Surrogate-model predictions

Calculations on the first-neighbour pair formed by an interstitial H atom and substitutional Nb on the Hf site in HfO2 (Pca21) with surrogate HSE06 yield a neutral complex dissociation energy of 1.87 eV. With ML-HSE06, we obtain for substitutional Ge on the Si sublattice beside an Au_Si substitution in 4H-SiC a binding energy of the -3 complex of -0.11 eV. With estimated HSE06, we obtain for Be on Ga's site next to interstitial N in wurtzite GaN (remark: shallow levels aren't counted) an energy of the +2/+1 transition above the valence band top of 0.87 eV. Calculations on mobile interstitial W carrying total charge +2 in β-Ga2O3 with ML-predicted HSE06 yield a long-range migration barrier of 1.26 eV.